Machine-learning estimates, not calculations

With estimated HSE06, we obtain for S diffusing interstitially in garnet Y3Al5O12 in No. 230 (charge state -2) a migration barrier of 1.12 eV.
Calculations on vacancy-assisted diffusion of substitutional Fe on Be sites in wurtzite BeO in No. 186 (charge state -1) with surrogate HSE06 yield a migration barrier of 2.15 eV.
With ML-estimated HSE06, we obtain for Ag diffusing interstitially in rock-salt MgO in No. 225 (charge state +2) a migration barrier of 1.19 eV.
Calculations on La migration by the vacancy mechanism in NiSi in Pnma (orthorhombic, on Ni's site, paired with a vacancy of Ni) with estimated r2SCAN yield a migration barrier of 2.68 eV.
With ML-estimated r2SCAN, we obtain for Fe diffusing interstitially in rhombohedral YOF in No. 166 (charge state +3) a migration barrier of 2.27 eV.
Calculations on Ni diffusing interstitially in zinc-blende ZnS in No. 216 (charge state +2) with ML-estimated r2SCAN yield a migration barrier of 0.8 eV.
Calculations on vacancy-assisted diffusion of substitutional C on Te sites in zinc-blende ZnTe in No. 216 (charge state -1) with estimated HSE06 yield a migration barrier of 2.12 eV.
With ML-estimated HSE06, we obtain for vacancy-assisted diffusion of substitutional Sr on In sites in bixbyite In2O3 in No. 206 (charge state -4) a migration barrier of 2.27 eV.
Calculations on As migration by the interstitial mechanism in YF3 in Pnma (orthorhombic, charge +3) with ML-estimated HSE06 yield a migration barrier of 1.62 eV.
With estimated r2SCAN, we obtain for Cu diffusing interstitially in 4H-SiC in No. 186 (charge state -1) a migration barrier of 1.4 eV.
Calculations on N diffusing interstitially in zinc-blende AlAs in No. 216 (charge state -2) with ML-r2SCAN yield a migration barrier of 1.33 eV.
With surrogate r2SCAN, we obtain for vacancy-assisted diffusion of substitutional Ag on Si sites in C54 TiSi2 in No. 70 a migration barrier of 1.34 eV.